Estimates, from a fitted model

# ML-estimated band gap E_g [electron volts]
Dy2 Mo3 O12: 3.49
In2MnNi0.25Co0.75O6 (P21/c): 1.47
Ag6 Ca1 Ge3 Se13 Zn3: 1.69
SbTePt0.4Rh0.6: 0.28
B4 Rb2 S9 Si1: 3.46
Al1 Co1 La3 Se7: 1.40
HfSe₁.₉₃Te₀.₀₇: 1.05
Al₀.₅Ga₀.₅AgO₂: 2.75